Estimated by a model fitted to DFT

P2_1/c Ag2SiS3 (10-1) with a P6_3/mmc Be (0001) overlayer by ML-estimated r²SCAN+rVV10 (remark: this method failed a lab check: work of separation) -> work of separation 0.63 J/m²
I4/mmm Rb2HgO2 (101) with a P6_3mc CdS (0001)A overlayer by ML-estimated r²SCAN+rVV10 -> work of separation 0.65 J/m²
P3_121 BaZnO2 (01-12) with a Fm-3m LaSe (100) overlayer by ML-estimated r²SCAN+rVV10 (remark: this method failed a lab check: work of separation) -> work of separation 1.39 J/m²
Pnma GeS (100) with an I4/mmm In (001) overlayer by ML-estimated r²SCAN+rVV10 (remark: this method failed a lab check: work of separation) -> work of separation 0.46 J/m²